Learned estimates of DFT results.

| Compound | Symmetry | Theory | ΔHf [eV/atom] |
|---|---|---|---|
| Ac₃ThBi₄ | C2/m, no. 12 | ML-DFT (r2SCAN) | -1.11 |